Approximate values from a learned model for possibly hypothetical materials (not first-principles results).

With ML-r2SCAN+rVV10, we obtain for barium copper palladium sulfide (Ba<sub>7</sub>Cu<sub>8</sub>Pd<sub>8</sub>S) [P6<sub>3</sub>/mmc, no. 194] a plasma frequency of 2.06 eV.

Calculations on sodium holmium hafnium oxide (NaHoHf<sub>2</sub>O<sub>6</sub>) [Imm2, no. 44] with ML-r2SCAN+rVV10 yield a hole mass of 2.04 m_e.

Calculations on a-(ZrO<sub>2</sub>)<sub>0.73</sub>(BaO)<sub>0.24</sub>(TiO<sub>2</sub>)<sub>0.03</sub> with ML-r2SCAN+rVV10 (remark: a learned potential made the glass) yield a density of 5.31 g/cm³.

With ML-r2SCAN with HSE06 band edges, we obtain for a tin-site vacancy (VSn) in beryllium tin arsenide (BeSnAs<sub>2</sub>) [I-42d, no. 122] (at the chemical potential limit most favorable to the defect) (remark: further charges may be stable) a formation energy with Fermi level in mid gap of 1.89 eV.

With ML-r2SCAN+rVV10, we obtain for a-N<sub>13</sub>Se<sub>32</sub>H<sub>55</sub> (at.%, mass density 2.329 g cm⁻³) (remark: a learned potential made the glass) a Young's modulus of 61 GPa.

Calculations on a-(Al<sub>2</sub>O<sub>3</sub>)<sub>0.399</sub>(SiO<sub>2</sub>)<sub>0.336</sub>(MgO)<sub>0.224</sub>(TiO<sub>2</sub>)<sub>0.042</sub> with ML-r²SCAN (remark: a learned potential made the glass) yield a formation energy of -3.04 eV/atom.

With ML-r²SCAN, we obtain for a neutral oxygen-site vacancy (VO) in trirutile-type NiSb<sub>2</sub>O<sub>6</sub> (O-rich) a formation energy of 3.79 eV.

Calculations on ZrMo5C6 [C2/m] with ML-r²SCAN yield a resistivity at 300 K of 70 μΩ cm.

With ML-r2SCAN+rVV10, quasi-harmonic to first order, we obtain for Ca2PrRuO6 [Pc] a mean linear thermal expansion at 300 K by r2SCAN of 7.9 10⁻⁶/K.

With ML-r2SCAN+rVV10 with HSE06 band edges, we obtain for Zr(0001) on LiCl(110) (rock salt structure) an electron barrier of 2.63 eV.

With ML-r²SCAN, we obtain for the Zr-Ag-Ga compound Zr<sub>3</sub>Ag<sub>2</sub>Ga<sub>7</sub> [R-3m, no. 166] a predicted band gap of 0.00 eV.

Calculations on Ca<sub>2</sub>Sb<sub>2</sub>O<sub>7</sub> [P2<sub>1</sub>, no. 4] with ML-r2SCANh yield a static dielectric constant of 13.3.